Values estimated by a neural network for real and hypothetical materials (not simulated directly)

CsLiFeSe₂ (space group I4̄m2) | ML-r²SCAN+rVV10 shifted to the HSE06 gap | birefringence at 589 nm: 0.28
Ca₂PdGe₂ (space group C2/m) | ML-r2SCAN meta-GGA | θ_Debye: 325 K
Zr₃MgIr₂Pt₃ (space group P6̄2m) | ML-r2SCAN meta-GGA | largest sphere-integrated spin magnetic moment: 0.24 μ_B
YPt₆Al (space group P4/mmm) | ML-r2SCAN meta-GGA | absorption cross section per unit volume of a small sphere in water from 700 to 1350 nm: 4.39 μm²/μm³
LaSe on AlN(10-10) | ML-r²SCAN with HSE06 band edges (remark: this method failed a lab check) | p-type SBH: 3.34 eV
HfVZn₆ (space group Pmm2) | ML-r2SCAN meta-GGA | elastic tensor component C33: 181 GPa
Bi₆CoBr₁₀ (space group P1̄) | ML-r²SCAN+rVV10 shifted to the HSE06 gap | ideal solar conversion efficiency of a 0.5 micron thick PV cell without phonon-assisted absorption: 16.7 %
Ca₂Zn₆Fe₃SiO₁₃ (space group P1̄) | ML-r2SCAN meta-GGA | min(E_non-FM) − EFM: -23 meV per magnetic atom
CoNiAs (space group C222₁) | ML-r2SCAN meta-GGA | Poisson ratio (ν): 0.328
Sr3SbSi (space group P21/c) | ML-r²SCAN+rVV10 | K/μ: 1.53
Ca₂Pd₃Pt (space group R3̄m) | ML-r2SCAN meta-GGA | VLT (10 nm film): 28.2 %
MgSc₂In₂ (space group P4/mbm) | ML-r2SCAN meta-GGA | real dielectric function ε1(633 nm): -4.2